Properties predicted by machine learning for real and hypothetical materials (not first-principles results):

ML-DFT-HSE06 predicts that CsNb₃O₈ [P1̄] has an estimated energy gap of 4.47 eV.
ML-DFT-HSE06 predicts that Y₂U₂Se₉ [Pmma] has an estimated energy gap of 0.00 eV.
ML-DFT-HSE06 predicts that ordered Mg₀.₅Hg₀.₅Te₀.₇₅Se₀.₂₅ [C2] has an estimated energy gap of 1.52 eV.
ML-DFT-HSE06 gives NaCeYH2Br5 [P-6m2] an estimated energy gap of 3.98 eV.
ML-DFT-HSE06 predicts that Cr₃TeI₇ [P3m1] has an estimated energy gap of 1.39 eV.
ML-DFT-HSE06 predicts that Ca₂GeSe₃ [Immm] has an estimated energy gap of 1.99 eV.
ML-DFT-HSE06 predicts that CuSe₂O₆ [Fd3̄m] has an estimated energy gap of 1.03 eV.
ML-DFT-HSE06 gives CuTiIn₂S₄ [I4̄2m] an estimated energy gap of 0.00 eV.
ML-DFT-HSE06 predicts that RaSiO₃ [Pm3̄m] has an estimated energy gap of 2.71 eV.
ML-DFT-HSE06 predicts that Sc4AsSe3 [Cmmm] has an estimated energy gap of 0.00 eV.
ML-DFT-HSE06 gives Ni₃(P₂O₇)₂ [P2₁/c] an estimated energy gap of 0.35 eV.
ML-DFT-HSE06 predicts that SrTh₃SN₃ [Pm3̄m] has an estimated energy gap of 0.00 eV.
ML-DFT-HSE06 gives Bi₃ReO₈ [I2₁3] an estimated energy gap of 3.78 eV.
ML-DFT-HSE06 gives Sr₅PoS₄ [I4/m] an estimated energy gap of 2.66 eV.
ML-DFT-HSE06 gives B₄O₅Cl₂ [P2₁] an estimated energy gap of 7.20 eV.
ML-DFT-HSE06 predicts that Sr₂Li₂Hf₂SnN₆ [P1̄] has an estimated energy gap of 2.89 eV.
ML-DD-r²SCANH with spin-orbit coupling predicts that CdGa₂SiP₄ [I4̄2m] has an estimated energy gap of 2.28 eV.
ML-DFT-HSE06 predicts that ZnC2F6 [C2/c] has an estimated energy gap of 7.40 eV.
ML-DFT-HSE06 predicts that Pt3InSnS2 [R-3m] has an estimated energy gap of 0.00 eV.
ML-DFT-HSE06 predicts that TaNb₂O₇F [Pmmn] has an estimated energy gap of 3.61 eV.
ML-DD-RSH-CAM with spin-orbit coupling gives Ba₂HgMn₅Al₂Te₁₀ [C2] an estimated energy gap of 1.99 eV.
ML-HSE06+D3 predicts that GaAl3Sb4 [Pmn21] has an estimated energy gap of 1.28 eV.
ML-DFT-HSE06 predicts that C₄H₄RbS₄N₂NbO [Cmce] has an estimated energy gap of 2.44 eV.
ML-DFT-HSE06 predicts that CaAs₂Se₄ [P2₁/c] has an estimated energy gap of 1.65 eV.